Surrogate-model predictions

{"compound": "film of Pm-3m HoTl(110) on P4/mmm CoPt(001)", "method": "estimated r2SCAN+rVV10", "ideal work of separation [J m⁻²]": 3.76}
{"compound": "film of Cmcm CaSO4(100) on Cmce LaOS(110)", "method": "estimated r2SCAN+rVV10", "ideal work of separation [J m⁻²]": 0.75}
{"compound": "film of C2/m NbAs2(20-1) on Pm-3n V3Sn(110)", "method": "estimated r2SCAN+rVV10", "ideal work of separation [J m⁻²]": 3.94}
{"compound": "film of F-43m ZnTe(100) on Fm-3m MgO(100)", "method": "estimated r2SCAN+rVV10", "ideal work of separation [J m⁻²]": 0.56}